| Crystal | Symmetry | Method | Result |
|---|---|---|---|
| trigonal Cs2Hf(BO3)2 | P3221, trigonal | ML-r2SCAN+rVV10 shifted to the HSE06 gap | estimated onset above band gap 0.802 eV |
| tetragonal Ac2Ra2O3S2 | I4/mmm, tetragonal | ML-r2SCAN shifted to the HSE06 gap | estimated onset above band gap 0.421 eV |
| Cu2SeS | I-42d | ML-r2SCAN meta-GGA | density 5.26 g/cm³ |
| rhombohedral Y8Bi3AsS4 | R-3m, rhombohedral | ML-r2SCAN+rVV10 | resistivity times mean free path along worst axis 32.7 ×10⁻¹⁶ Ω m² |